| Formula | Theory | Remark | Electron barrier from the first layer into the second [eV] |
|---|---|---|---|
| InGaAs (In fraction 0.3125)–Zn$_{0.5625}$Cd$_{0.1875}$Mg$_{0.25}$S$_{0.3125}$Se$_{0.6875}$ heterointerface, strained to Ge (110) | ML-HSE06 + spin-orbit coupling | this method failed a lab check | 0.2 |
| Zn0.125Mg0.875S0.25Te0.75/CdSe on GaSb(110) | ML-HSE06 + spin-orbit coupling | this method failed a lab check | -1.4 |